Machine-learning estimates, not calculations

When interstitial Pd, q = 0 in WSe2 in P63/mmc (bulk 2H) is calculated with ML-HSE06, the migration barrier is 1.03 eV.

We ran ML-predicted r2SCAN on the Al_Zr-V_Zr pair in charge state -5 in ZrO2 (tetragonal) and found that its activation energy for migration is 2.65 eV.

We ran ML-estimated r2SCAN on Y(i) with charge +1 in Al2O3 in R-3c (corundum) and found that its migration energy is 2.55 eV.

We ran estimated HSE06 on B migration by the interstitial mechanism in Ga2O3 in C2/m (β-phase, charge +1) and found that its migration barrier is 1.31 eV.

When the +1 state of P in interstitial configuration in ZnTe in F-43m (zinc-blende) is calculated with surrogate r2SCAN, the energy barrier for diffusion (excluding formation) is 0.56 eV.

We ran ML-predicted HSE06 on Zr_i in charge state +4 in CdTe (zinc-blende) and found that its migration barrier is 1.62 eV.

When Ge migration by the interstitial mechanism in LaAlO3 in R-3c (rhombohedral, charge +2) is calculated with ML-predicted r2SCAN, the rate-limiting migration barrier is 1.46 eV.

We ran estimated HSE06 on the 0 state of Cu atom at an interstitial site in SiO2 (α-quartz) and found that its energy barrier for diffusion (excluding formation) is 0.13 eV.

We ran estimated r2SCAN on the 0 state of the interstitial Fe atom in HfO2 (monoclinic) and found that its migration enthalpy is 2.33 eV.

We ran ML-predicted r2SCAN on Nb(Zn) diffusing via V(Zn) carrying total charge -2 in ZnO in P63mc (wurtzite) and found that its hopping barrier for long-range diffusion is 1.3 eV.

When vanadium hopping between interstitial positions in hexagonal MoS2 in P63/mmc (bulk 2H, doubly positive) is calculated with ML-predicted r2SCAN meta-GGA, the migration barrier is 1.39 eV.

When interstitial Sb in charge state +1 in hafnon, HfSiO4 is calculated with estimated r2SCAN, the hopping barrier for long-range diffusion is 0.58 eV.

We ran estimated r2SCAN on the Ba_Mo-V_Mo pair in Mo (bcc) and found that its migration enthalpy is 1.91 eV.

We ran ML-HSE06 on Cu on interstitial sites in charge state -1 in diamond and found that its diffusion barrier is 1.54 eV.

We ran estimated r2SCAN on the 0 state of Hf atom at an interstitial site in Si2N2O in Cmc21 (orthorhombic) and found that its migration energy is 1.18 eV.

When S migration by the interstitial mechanism in ZrSiO4 in I41/amd (zircon-type, charge +2) is calculated with estimated r2SCAN, the kinetic barrier to long-range diffusion is 1.4 eV.

We ran ML-predicted r2SCAN on N migration by the interstitial mechanism in Y2O3 in Ia-3 (bixbyite, charge +1) and found that its long-range migration barrier is 1.84 eV.

When Pt_int^+4 in TiO2 in P42/mnm (rutile) is calculated with ML-estimated r2SCAN, the migration energy is 1.8 eV.

When substitutional Sb on the Zn sublattice diffusing with a Zn vacancy, q = +1 in ZnS (zinc-blende) is calculated with ML-predicted HSE06, the diffusion barrier is 1.91 eV.

When Au in interstitial configuration in charge state -1 in zinc-blende GaSb is calculated with ML-estimated r2SCAN, the migration barrier is 0.67 eV.

When Re on interstitial sites in charge state 0 in SiGe in F-43m (ordered zinc-blende) is calculated with ML-HSE06, the diffusion barrier is 1.44 eV.

We ran surrogate r2SCAN on the +4 state of Ge interstitial in YF3 in Pnma (orthorhombic) and found that its diffusion barrier is 2.08 eV.

When substitutional Se on the N sublattice diffusing with a N vacancy, q = 0 in GaN in P63mc (wurtzite) is calculated with estimated r2SCAN, the kinetic barrier to long-range diffusion is 4.48 eV.

We ran surrogate r2SCAN on Ca atom at an interstitial site with charge +2 in zinc-blende BAs and found that its activation energy for migration is 2.02 eV.

When the +1 state of the Re_Mg-V_Mg pair in MgO in Fm-3m (rock-salt) is calculated with ML-estimated HSE06, the migration energy is 3.54 eV.

When vacancy-assisted Lu on In sites (with V_In) in charge state -3 in In2O3 (bixbyite) is calculated with estimated r2SCAN, the hopping barrier for long-range diffusion is 2.51 eV.

We ran surrogate r2SCAN on N(O) diffusing via V(O) carrying total charge +3 in GeO2 (α-quartz) and found that its kinetic barrier to long-range diffusion is 2.48 eV.

When the interstitial Al atom in charge state +3 in Cu2O in Pn-3m (cuprite) is calculated with surrogate HSE06, the energy barrier for diffusion (excluding formation) is 0.9 eV.

When interstitial ruthenium diffusion in InP in F-43m (zinc-blende, charge 0) is calculated with ML-predicted r2SCAN, the migration energy is 0.89 eV.

When Pd(i) [0] in bixbyite Sc2O3 is calculated with surrogate HSE06, the migration enthalpy is 0.81 eV.

We ran ML-estimated HSE06 on Be_Sn–V_Sn pair with charge -6 in SnO2 (rutile) and found that its migration barrier is 1.79 eV.

When the +2 state of C substituting As and migrating via a As vacancy in GaAs in F-43m (zinc-blende) is calculated with ML-r2SCAN, the migration energy is 2.35 eV.